Estimated by a model fitted to DFT

CuZn(110) on PtCoO2(11−20) (delafossite structure) | ML-predicted r²SCAN+rVV10 (remark: this method has passed no lab check, and failed one on pairs that react) | work of separation 2.3 J/m^2